Estimates, from a fitted model

# ML-estimated work function Φ [eV]; ML-estimated thermal conductivity [W/mK]
Ag2FeI5 is 4.93, 0.57
SnP2Se6 is 4.82, 1.39
Rb3Sm4TlTe6Se2 is 3.83, 0.69
Br8N is 5.28, 0.90
B6Hf3O17Sb2Se is 5.15, 3.03
Mo2O is 4.41, 17.6
Ti5Ru1.04Sb1.96 is 4.14, 5.2
Ba0.8Br0.2 is 2.40, 5.3
BrSbZr (#156) is 4.32, 2.89
Zn0.58Sn1.42N2 is 4.65, 12.5
Se6Si2Sn is 5.29, 1.65
Mn2Ni is 4.39, 25.3
Fe0.2Mn0.8S is 4.61, 2.37
Nb4.37Ta0.4Te4 is 4.11, 3.33
Mg0.93Co0.07O is 3.85, 11.8
InH5CN2Cl3 (#38) is 5.10, 1.04
N6Ti is 5.35, 4.18
Ba3In2N4 is 3.15, 2.18
Y0.1In1.9O3 is 4.61, 6.3
PbSe2Sn is 4.64, 0.95
MgSi2Sm2 is 3.36, 10.0
Bi2H4MnS6 is 4.74, 0.88
YO6 is 5.57, 1.86
Sb0.6Te0.4 is 4.84, 0.97